Estimates for ideal, clean interfaces

According to ML-estimated r²SCAN+rVV10, I41md NbAs(103) on P21/c HfO2(10-1) (remark: this method failed a lab check: work of separation) has a work of separation of 0.87 J/m².

At the ML-estimated r²SCAN+rVV10 level, SrSn(010) grown on Bi2Te2Se(0001) (remark: this method failed a lab check: work of separation) shows a work of separation of 0.73 J/m².

At the ML-estimated r²SCAN+rVV10 level, SiC2N4(111) grown on CaCd2Sb2(0001) shows a work of separation of 0.79 J/m².

According to ML-estimated r²SCAN+rVV10, P63/mmc SrCuAs(0001) on Cmc21 BaZnF4(110) has a work of separation of 1.21 J/m².

According to ML-estimated r²SCAN+rVV10, HoMg(110) grown on Ti3AlC2(0001) has a work of separation of 2.88 J/m².

At the ML-estimated r²SCAN+rVV10 level, TbZn(100) grown on HfS3(001) (remark: this method failed a lab check: work of separation) shows a work of separation of 2.98 J/m².

At the ML-estimated r²SCAN+rVV10 level, a K(110)/Pd2Si(0001) stack (remark: this method has passed no lab check, and failed one on pairs that react) shows a work of separation of 1.26 J/m².

According to ML-estimated r²SCAN+rVV10, YbSi2(10-11) grown on Pr(0001) has a work of separation of 2.06 J/m².

At the ML-estimated r²SCAN+rVV10 level, AgGaTe2(101) grown on Ca4Sb2O(001) shows a work of separation of 0.52 J/m².

According to ML-estimated r²SCAN+rVV10, ZnTe(110) grown on RbTmO2(0001) has a work of separation of 0.23 J/m².

At the ML-estimated r²SCAN+rVV10 level, Fe4N(100) grown on Mg(0001) shows a work of separation of 2.51 J/m².

At the ML-estimated r²SCAN+rVV10 level, Nb(110) grown on PdTe2(0001) shows a work of separation of 2.5 J/m².

At the ML-estimated r²SCAN+rVV10 level, GaAs(110) grown on AlF3(11-20) shows a work of separation of 0.52 J/m².

At the ML-estimated r²SCAN+rVV10 level, P6/mmm SrAg5(11-21) on I4/mmm Pa(101) shows a work of separation of 2.44 J/m².

At the ML-estimated r²SCAN+rVV10 level, HoMg(110) grown on Ba4As2O(101) (remark: this method failed a lab check: work of separation) shows a work of separation of 1.03 J/m².

According to ML-estimated r²SCAN+rVV10, TaB(010) grown on HfB12(100) has a work of separation of 5.06 J/m².

At the ML-estimated r²SCAN+rVV10 level, P4/mbm Nb3B2(100) on Pmn21 Cu2CdGeS4(110) (remark: this method failed a lab check: work of separation) shows a work of separation of 2.68 J/m².

At the ML-estimated r²SCAN+rVV10 level, AlB2(10-12) grown on PtS(110) (remark: this method failed a lab check: work of separation) shows a work of separation of 2.95 J/m².

According to ML-estimated r²SCAN+rVV10, Pt5Se4(001) grown on BP(100) (remark: this method failed a lab check: work of separation) has a work of separation of 2.1 J/m².

According to ML-estimated r²SCAN+rVV10, Hf(0001) grown on Ta(110) has a work of separation of 4.32 J/m².

According to ML-estimated r²SCAN+rVV10, Mo(111) grown on Hf5Ge3(10-11) has a work of separation of 4.1 J/m².

According to ML-estimated r²SCAN+rVV10, Fm-3m Pd(100) on Fd-3m YIr2(111) has a work of separation of 4.23 J/m².

At the ML-estimated r²SCAN+rVV10 level, Fm-3m AcH2(111) on Fm-3m Co(110) shows a work of separation of 2.55 J/m².

At the ML-estimated r²SCAN+rVV10 level, P-62m Pt2Ge(10-10) on P4/nmm InBi(001) shows a work of separation of 1.7 J/m².

At the ML-estimated r²SCAN+rVV10 level, a Sc(0001)/Al-ended Ti2AlN(0001) stack (remark: this method has passed no lab check, and failed one on pairs that react) shows a work of separation of 3.01 J/m².

At the ML-estimated r²SCAN+rVV10 level, MoSi2(001) grown on NbIr(101) shows a work of separation of 4.16 J/m².

At the ML-estimated r²SCAN+rVV10 level, Sb(0001) grown on CrB(021) shows a work of separation of 2.3 J/m².

At the ML-estimated r²SCAN+rVV10 level, YIr2(110) grown on HfIr3(110) shows a work of separation of 5.61 J/m².

At the ML-estimated r²SCAN+rVV10 level, Pt(110) grown on ScPt3(111) shows a work of separation of 3.94 J/m².

According to ML-estimated r²SCAN+rVV10, Pm-3m TbMg(100) on Pna21 ZnGeN2(010) (remark: this method failed a lab check: work of separation) has a work of separation of 3.69 J/m².

According to ML-estimated r²SCAN+rVV10, Ti5Al2C3(0001) grown on cubic GaN(111)A (remark: this method failed a lab check: work of separation) has a work of separation of 5.1 J/m².

According to ML-estimated r²SCAN+rVV10, NbAu2(10-10) grown on NbAs(103) has a work of separation of 3.56 J/m².